A C_{P} center in boron phosphide (space group #186) was studied in ML-HSE06 (remark: further charges may be stable), where its transition level above valence band (0/-1) equals 0.06 eV.

Ac vacancy in Ac4Be3O9 (space group P21) was studied in ML-HSE06 (remark: further charges may be stable), where its transition level above valence band (0/-1) equals 1.05 eV.

Within ML-r2SCAN+rVV10 with HSE06 band edges, a N_{Te} center in Mg2TeSe (space group #122) (remark: further charges may be stable) is found to have a transition level above valence band (0/-1) of 0.59 eV.

Within ML-r2SCAN with HSE06 band edges, a V_{Be} center in BeSiP2 (space group #122) (remark: further charges may be stable) is found to have a transition level above valence band (0/-1) of 0.62 eV.